Surrogate-model predictions

[ML-estimated r2SCAN+rVV10] Co₂FeSi (100)/Si (111) interface (remark: this method failed a lab check: work of separation): work of separation = 3.4 J/m2
[ML-estimated r2SCAN+rVV10] LaRu₂ (111)/NiSi₂ (110) interface: work of separation = 2.6 J/m2
[ML-estimated r2SCAN+rVV10] Hf₅Te₄ (100)/Co₂MnSn (111) interface: work of separation = 2.4 J/m2
[ML-estimated r2SCAN+rVV10] CuAu₃ (100)/V₈N (100) interface: work of separation = 4.2 J/m2